## LuScNbGeIrO10 (Pbca, orthorhombic)
ML-r2SCAN results
distance to the next valence band: 0.000 eV

## Na2CdSi2S6 (Cc, monoclinic)
ML-r2SCAN results
distance to the next valence band: 0.012 eV

## Ra3WO5Cl2 (Cmcm, orthorhombic)
ML-r2SCAN results
distance to the next valence band: 0.013 eV

## LiV2Ag2BiO8 (C2/m, monoclinic)
ML-r2SCAN results
distance to the next valence band: 0.039 eV

## SrTe2Se6 (Cmce, orthorhombic)
ML-r²SCAN+rVV10 results
distance to the next valence band: 0.062 eV

## CsScTeSe (R3m, rhombohedral)
ML-r²SCAN+rVV10 results
distance to the next valence band: 0.002 eV

## C2H6CuBr2N10 (R3, rhombohedral)
ML-r²SCAN+rVV10 results
distance to the next valence band: 0.048 eV

## RaBi2Ta2O9 (Cmc21)
ML-r²SCAN+rVV10 results
distance to the next valence band: 0.001 eV

## CsTlO (P4/nmm)
ML-r²SCAN+rVV10 results
distance to the next valence band: 0.395 eV

## Cu2Cd3Br8 (C2/m, monoclinic)
ML-r²SCAN+rVV10 results
distance to the next valence band: 0.007 eV

## rubidium hexaiodoplatinate (Fm-3m, cubic)
ML-r²SCAN+rVV10 results
distance to the next valence band: 0.000 eV

## Rb2PdTe2 (Immm)
ML-r²SCAN+rVV10 results
distance to the next valence band: 0.172 eV